I4/mcm Nb₅Si₃(100) covered by Cmce Ga(111) | ML-r2SCAN+rVV10 | interfacial contact potential: 0.41 eV
P6₃/mcm Y₅Si₃(10-10) covered by Fm-3m TbAs(100) | ML-r2SCAN+rVV10 | interfacial contact potential: 1.08 eV
P4/mmm MnAl(001) covered by Fm-3m Pt(111) | ML-r2SCAN+rVV10 | interfacial contact potential: 1.88 eV
Cmcm Y₃Ge₄(001) covered by C2/m Nb₂Se(100) | ML-r2SCAN+rVV10 | interfacial contact potential: 0.51 eV